Estimates, from a fitted model

# ML-estimated enthalpy of formation from the elements [eV/atom]
Ti3Cs8Br20 -1.79
NiK2Te2 -0.77
CrCaSiO4F -3.15
Pt2Pb -0.19
Ta5Te2 -0.23
ZnLiF3 -2.86
InKI4 (P2_1/c) -0.96
Co4CO4 -1.13